Machine-learning estimates for possibly hypothetical materials (not calculations)

## film of Si<sub>2</sub>N<sub>2</sub>O(010) [Cmc2<sub>1</sub>] on CuGaSe<sub>2</sub>(103) [I-42d], lattice match 2
ML-r2SCAN+rVV10 with HSE06 band edges results
valence offset (film less substrate): -1.75 eV

## monolayer SnS contacted by Zr(0001)
ML-r2SCAN+rVV10 with HSE06 band edges results
remark: this method failed a lab check
electron barrier: 1.06 eV

## NbTa<sub>2</sub>W<sub>3</sub> (131) (#65)
ML-rev-vdW-DF2 results
work function: 4.88 eV

## Ga<sub>2</sub>O<sub>5</sub>Zr (#131)
ML-r2SCAN results
hole mass: 2.05 m_e

## LiScO2 (I41/amd)
ML-r2SCAN+U results
mean electron mass: 0.76 electron masses

## Pd(110) [Fm-3m] on a LiI(100) [Fm-3m] substrate
ML-r2SCAN+rVV10 with HSE06 band edges results
remark: this method failed a lab check
electron barrier: 2.85 eV

## F<sub>2</sub>Ni<sub>7</sub>O<sub>22</sub>Si<sub>8</sub> (#58)
ML-r2SCAN results
hole mass: 12.2 m_e

## BaIn<sub>2</sub>P<sub>4</sub>Th (#1), In<sub>P</sub>
ML-r2SCAN with HSE06 band edges results
remark: further charges may be stable
transition level above valence band (0/-1): 0.78 eV